# Machine-learning estimates for known or invented materials (not calculations)

compound  symmetry  system  theory  remark  result
hexagonal Ga6(ScO3)5F3  No. 176  -  ML-r2SCAN  without LO-TO splitting  top optical phonon 768 cm-1
Ga0.6875In0.3125As/In0.125Al0.875As0.6875Sb0.3125, (001) orientation, at the in-plane lattice constant of In0.125Ga0.875As  -  -  ML-HSE06 + SOC  this method failed a lab check  electron barrier from the first layer into the second 0.52 eV
Ba2InF7  Imm2  (110) surface, from the bulk band edges  ML-HSE06  -  ionization energy 8.86 eV
melt-quenched amorphous germanium-tellurium-sulfur (37 at.% Ge, 7 at.% Te and 56 at.% S)  -  -  ML-HSE06  a learned potential made the glass  estimated gap without tail states 2.40 eV
rhombohedral zinc carbonate  No. 167  nitrogen substituting for oxygen (N(O))  ML-r²SCAN with HSE06 band edges  further charges may be stable  transition level above valence band (0/-1) 2.56 eV
Nb3Pt5  Cmmm  -  ML-r2SCAN  -  bulk modulus 257 GPa
hexagonal CdS (11-20)/cubic Si (110), lattice match 2  -  -  ML-r²SCAN+rVV10  this method failed a lab check  work of separation 1.42 J/m²
tetragonal Mg3Ga2  No. 127  (100) surface  ML-r2SCAN  -  surface energy 0.80 J/m2